Estimates for ideal, clean interfaces

estimated r2SCAN+rVV10 run on PtIn₂(110) (Fm3̄m) grown on HfGeO₄(112) (I4₁/a) (remark: this method failed a lab check: work of separation) finished: interface separation energy = 1.38 J/m^2
estimated r2SCAN+rVV10 run on NbAu₂(101̄1) (P6/mmm) grown on KYS₂(101̄4) (R3̄m) (remark: this method failed a lab check: work of separation) finished: interface separation energy = 1.13 J/m^2